# Properties predicted by machine learning for known or invented materials

KBePaO5 in C2/c by ML-r2SCAN+U -> mh* 2.74 mₑ
TiSrLi2Te4 in #18 by ML-HSE06, on the structure from r2SCAN+rVV10 -> ion-clamped dielectric constant from the HSE06 hybrid functional 7.01
Sn8Ga7AgO28 (1-11) surface in #1 by ML-r2SCAN meta-GGA -> surface energy per unit area 1.10 J/m^2
Y6Zn3Te6Se4S2 in P21, (101) surface by ML-r2SCAN+rVV10 -> surface energy per unit area 0.64 J/m^2
HfZr2Ru3 in C2 by ML-r2SCAN meta-GGA -> shear modulus G 92 GPa
In(101) coating on Zr-terminated SrZrO3(101) by ML-r2SCAN+rVV10 with HSE06 band edges -> electron barrier height 1.62 eV
CaSr3Si2 (110) surface in #72, from the bulk band edges by ML-HSE06 hybrid DFT -> ionisation energy 2.48 eV
Pnma Pt2Ge3(100) on P-3m1 CaZn2P2(0001) by ML-r2SCAN+rVV10 with HSE06 band edges (remark: this method failed a lab check) -> electron barrier height 0.96 eV
Sn2MgSb2 in #12 by ML-r2SCAN meta-GGA -> shear modulus G 18.6 GPa
AuHF4 in #14 by ML-r2SCAN+rVV10 (remark: without LO-TO splitting) -> highest Γ-point phonon frequency 2499 cm-1
TcLiO3 in #161 by ML-DFT (PBEsol) -> shear modulus G 87 GPa
W2B on ZnTe(001) by ML-r2SCAN meta-GGA -> interfacial energy per unit area (γ_int) 2.17 J/m^2
amorphous Sb24Ge4Se72 by ML-r2SCAN with HSE06's shift (remark: a learned potential made the glass; this method failed a lab check) -> predicted Tauc optical gap 1.29 eV
TiSr3Po2O9 in #5 by ML-HSE06 hybrid DFT -> electronic part of the relative permittivity (εel) 4.98
InGaNiTe4 in R3 by ML-r2SCAN meta-GGA -> formation energy from the elements -0.32 eV/atom
Zn3GaAlSe6 in R3, (10-14) surface, from the bulk band edges by ML-r2SCAN+rVV10 -> ionisation energy 6.26 eV